Approximate values from a learned model for possibly hypothetical materials

[ML-DFT-r2SCAN] HfCN₂O (Pmm2): incompressibility = 133 GPa
[ML-r2SCAN+rVV10] β-W(100) with a cubic NbN(100) overlayer (remark: this method failed a lab check): work of separation = 3.74 J/m2
[ML-r2SCAN and r2SCAN+rVV10] HgAs₄ (P2₁/c): static relative permittivity = 19.0
[ML-DFT-r2SCAN] B solute in Ni at 650 K: grain boundary segregation free energy = -1.61 eV
[ML-r2SCAN+rVV10] SrTaCu₂As₃ (C2): hole eff. mass = 0.63 m0
[ML-DFT-r2SCAN] Cs₄BaO₄ (I4/mmm): shear elastic modulus = 9.7 GPa
[ML-r2SCAN+rVV10] TiO₄ (311) surface (P4̄3n): γ_surf = 0.43 J/m2
[ML-DFT-r2SCAN] Ta₃Sb deposited on InAs(001): interfacial energy σ = 0.71 J/m2